A machine-learned model estimated all of the following values to approximate the stated functional; they are not calculations or measurements. Some random noise has been added.

We report the ML-r2SCAN+rVV10 relaxed interfacial work of separation for Ir(111) on ZrO2(001) (baddeleyite structure) with B at an areal density of 8.7 nm^-2 trapped beneath the film (remark: this method failed a lab check: a work of adhesion's change between two substrates) as 2.4 J/m².
Within ML-r2SCAN+rVV10, the interfacial work of separation for a layer of Li(110) on a substrate of ζ-Fe2N-type Mo2C(111) with 1.08 ML of S sandwiched between them (remark: this method has passed no lab check, and failed one on pairs that react) comes to 1.3 J/m2.
For a system consisting of the Rh(111)/TiN(001) (rock salt structure) boundary decorated with 5.6e14 Cr atoms per square centimetre (remark: not checked against measurements), the ML-r2SCAN relaxed film-substrate work of separation is 3.1 J/m2.
For the Bi(0001)/BaO-ended cubic perovskite-type BaTiO3(001) interface after the addition of 13.5 atoms of B per square nanometre (remark: not checked against measurements), the ML-r2SCAN relaxed work of adhesion is 0.2 J/m2.
For the separation energy per unit area (after relaxation, impurity kept on the side that minimizes the energy) of the interface between Pd(111) and Mo2C(101) (ζ-Fe2N structure) containing N at a coverage of 0.57 ML (remark: not checked against measurements), ML-r2SCAN yields 1.8 J/m2.
